InGeSe (space group R-3m), Cl dopant on a Se site (Cl_Se) | ML-DD-RSH-CAM (remark: further charges may be stable) | (0/+1) thermodynamic transition level above the valence band edge 0.90 eV
tin(II) oxysulfate (Sn2O(SO4)) (space group P-421c), Sb dopant on a Sn site (Sb_Sn) | ML-r²SCAN with HSE06 band edges (remark: further charges may be stable) | (0/+1) thermodynamic transition level above the valence band edge 3.03 eV
Zn4P6N12S (space group I-43m), O on N's site | ML-r²SCAN with HSE06 band edges (remark: further charges may be stable) | (0/+1) thermodynamic transition level above the valence band edge 4.23 eV
radium strontium yttrium oxide (RaSr3Y3O9) (space group P21/c), La dopant on a Sr site (La_Sr) | ML-DD-RSH-CAM (remark: further charges may be stable) | (0/+1) thermodynamic transition level above the valence band edge 3.73 eV